At the ML-DD-RSH-CAM level, interstitial H (H_i) in RhSnS (P2_1/c) (remark: further charges may be stable) shows a (+/0) defect level above the top of the valence band of 0.37 eV.
At the ML-HSE06 hybrid DFT level, interstitial Cd in ZnCd7O8 (P3m1) (remark: further charges may be stable) shows a (+/0) defect level above the top of the valence band of 1.19 eV.
At the ML-HSE06 hybrid DFT level, interstitial H (H_i) in TaI2Cl2 (Immm) (remark: further charges may be stable) shows a (+/0) defect level above the top of the valence band of 1.17 eV.
According to ML-HSE06 hybrid DFT, Co at the Al position (Co_Al) in silver aluminum diselenide (I-42d) (remark: further charges may be stable) has a (+/0) defect level above the top of the valence band of 0.01 eV.